1. FeTi₁₁O₂₄ [Immm]: ML-r²SCAN+U estimated band-gap deformation potential dE_g/d ln V -2.27 eV
2. Mo(110) on La-ended La2SiO5(010) (X1 oxyorthosilicate structure): ML-r²SCAN+rVV10 (remark: this method failed a lab check) work of adhesion Wad (at most 2γ_metal) 1.34 J m-2